Estimated by a model fitted to DFT

- SiC (space group P63mc), interstitial Ti carrying total charge +1, 4H: surrogate HSE06 migration enthalpy 2.94 eV